Machine-learning estimates, not calculations

estimated HSE06 gives a complex of the zinc self-interstitial and an aluminum-on-zinc substitution (Znᵢ–Al_Zn) in zincite (zinc oxide) a binding energy E_b (energy released on pairing) for Al_Zn• + Znᵢ•• -> (Al_Zn-Znᵢ)••• of -1.08 eV. estimated HSE06 gives As on O's site next to Cd on Zn's site in InGaZnO4 [P2/m] (an ordered alloy) a binding energy E_b (energy released on pairing) for As_O′ + Cd_Zn× -> (As_O-Cd_Zn)′ of 0.07 eV. ML-predicted HSE06 gives a complex of an antimony-on-yttrium substitution and an indium-on-yttrium substitution (Sb_Y–In_Y) in cubic yttria [Ia3̄] a binding energy E_b (energy released on pairing) for Fermi level in the middle of the gap of 0.29 eV. estimated HSE06 gives B on Si's site next to Ca on Si's site in β-Si3N4 [P63/m] a binding energy E_b (energy released on pairing) for Fermi level at the valence band maximum of 1.48 eV. ML-HSE06 predicts that a complex of hydrogen at an interstitial site and a tellurium-on-oxygen substitution (Hᵢ–Te_O) in m-hafnia has a binding energy E_b (energy released on pairing) for Te_O× + Hᵢ• -> (Te_O-Hᵢ)• of 0.49 eV. ML-HSE06 predicts that a complex of a sodium-on-carbon substitution and a fluorine-on-carbon substitution (Na_C–F_C) in 4H-silicon carbide has a binding energy E_b (energy released on pairing) for F_C× + Na_C′′ -> (F_C-Na_C)′′ of 2.67 eV. surrogate HSE06 gives a complex of chromium at an interstitial site and a lithium-on-titanium substitution (Crᵢ–Li_Ti) in rutile titanium dioxide a binding energy E_b (energy released on pairing) for Fermi level in the middle of the gap of 1.11 eV. ML-estimated HSE06 gives a complex of cobalt at an interstitial site and an aluminum-on-gallium substitution (Coᵢ–Al_Ga) in alpha-gallium nitride a binding energy E_b (energy released on pairing) for Fermi level at the conduction band minimum of 0 eV. ML-estimated HSE06 predicts that a complex of a sodium-on-gallium substitution and gallium on the arsenic site (Na_Ga–Ga_As) in zinc blende gallium arsenide [F4̄3m] has a binding energy E_b (energy released on pairing) for Ga_As• + Na_Ga× + h⁺ -> (Ga_As-Na_Ga)•• of 1.58 eV. ML-HSE06 predicts that a complex of a sodium-on-gallium substitution and a carbon-on-gallium substitution (Na_Ga–C_Ga) in monoclinic gallium(III) oxide has a binding energy E_b (energy released on pairing) for neutral pair from neutral constituents of 4.65 eV. estimated HSE06 predicts that a complex of chlorine at an interstitial site and a hafnium-on-beryllium substitution (Clᵢ–Hf_Be) in wurtzite beryllium oxide has a binding energy E_b (energy released on pairing) for neutral pair from neutral constituents of 3.32 eV. surrogate HSE06 predicts that a complex of a phosphorus-on-zirconium substitution and an indium-on-zirconium substitution (P_Zr–In_Zr) in m-zirconium dioxide has a binding energy E_b (energy released on pairing) for Fermi level at the host's own trapped hole's level of 0.25 eV. ML-HSE06 predicts that a complex of nickel at an interstitial site and a substitutional palladium impurity (Niᵢ–Pd_Si) in diamond cubic silicon has a binding energy E_b (energy released on pairing) for neutral pair from neutral constituents of 0.5 eV. estimated HSE06 gives a complex of a zirconium-on-aluminum substitution and a copper-on-aluminum substitution (Zr_Al–Cu_Al) in sapphire (aluminum oxide) a binding energy E_b (energy released on pairing) for Cu_Al′′ + Zr_Al′ -> (Cu_Al-Zr_Al)′′′ of -0.13 eV. ML-predicted HSE06 predicts that a complex of cobalt at an interstitial site and a phosphorus-on-silicon substitution (Coᵢ–P_Si) in zirconium silicate [I4₁/amd] has a binding energy E_b (energy released on pairing) for P_Si• + Coᵢ′ -> (P_Si-Coᵢ)× of 1.32 eV. ML-HSE06 gives In on Si's site next to interstitial Mn in zinc-blende SiGe [F-43m] (an ordered alloy) a binding energy E_b (energy released on pairing) for In_Si′ + Mnᵢ• -> (In_Si-Mnᵢ)× of 0.51 eV. ML-predicted HSE06 predicts that a complex of a tantalum-on-tungsten substitution and a molybdenum-on-tungsten substitution (Ta_W–Mo_W) in 2H-tungsten diselenide [P6₃/mmc] has a binding energy E_b (energy released on pairing) for Mo_W× + Ta_W′ -> (Mo_W-Ta_W)′ of -0.16 eV. ML-HSE06 gives a complex of a hafnium vacancy defect and an iodine-on-oxygen substitution (Vac_Hf–I_O) in HZO [Pc] (ordered mixed crystal) a binding energy E_b (energy released on pairing) for neutral pair from neutral constituents of 7.68 eV. ML-predicted HSE06 predicts that a complex of a tellurium-on-oxygen substitution and a cadmium-on-germanium substitution (Te_O–Cd_Ge) in α-quartz germania [P3₁21] has a binding energy E_b (energy released on pairing) for Cd_Ge× + Te_O• -> (Cd_Ge-Te_O)• of 4.01 eV. estimated HSE06 gives a complex of a silicon-on-boron substitution and a calcium-on-boron substitution (Si_B–Ca_B) in h-boron nitride [P6₃/mmc] a binding energy E_b (energy released on pairing) for Ca_B′ + Si_B• -> (Ca_B-Si_B)× of 1.47 eV. estimated HSE06 predicts that a complex of lithium at an interstitial site and a chlorine-on-sulfur substitution (Liᵢ–Cl_S) in 2H-molybdenum disulphide [P6₃/mmc] has a binding energy E_b (energy released on pairing) for neutral pair from neutral constituents of 0.09 eV. surrogate HSE06 predicts that a complex of lithium at an interstitial site and a sodium-on-silicon substitution (Liᵢ–Na_Si) in α-quartz silica [P3₂21] has a binding energy E_b (energy released on pairing) for Na_Si′′′ + Liᵢ• -> (Na_Si-Liᵢ)′′ of 3.35 eV. ML-predicted HSE06 gives Si on O's site next to interstitial C in hexagonal La2O3 [P-3m1] a binding energy E_b (energy released on pairing) for neutral pair from neutral constituents of 2.41 eV. ML-HSE06 predicts that a complex of a silicon-on-nitrogen substitution and a niobium-on-aluminum substitution (Si_N–Nb_Al) in wurtzite aluminum nitride has a binding energy E_b (energy released on pairing) for neutral pair from neutral constituents of 2.83 eV.